Estimates, from a fitted model

Table. ML-estimated mean atomic volume [Å³].
Tl₂Ga, 25.6
Ba₆Eu₆Ru₂Cl₃O₁₆, 17.64
CdIn₂S₂O₂, 17.94
Li₃Ga₂Ge₃Au₁₆, 16.58
H₆Tb₆S₄O, 15.10
SmScSn, 26.5
La₂NdAl₂CoO₉, 11.31
YCuCo₂, 15.36
Fe₄Si₄Te₂C, 15.10
CsCoP₂O₇, 14.42
C₁₀H₆Br₂CuCl₄N₂, 14.99
Li₂YbSbO₆, 11.07
Na2Er2Au2TeO10, 13.07
Mg₄CrAl₁₂HO₂₄, 9.26
Dy₂Zr₃Si₄, 19.51
MnV₂Te₄, 23.9